Output of a DFT surrogate for real and hypothetical materials.

When the (001) surface of GaIn15As8P8 (C2) is calculated with ML-r²SCAN, the IP is 5.07 eV.